# Surrogate-model predictions for known or invented materials

Ga2Zn4NaN2(0001) surface (No. 156) by ML-r²SCAN+rVV10 => surface energy 0.59 J m⁻²
WTa2N3(10-10) surface (No. 189) by ML-r²SCAN => surface energy 2.71 J m⁻²
Tl2MnF4 (I4/mmm), (001) surface by ML-r²SCAN => surface energy 0.12 J m⁻²
La5Sn2NTe (P4/mmm), (113) surface by ML-r²SCAN => surface energy 0.74 J m⁻²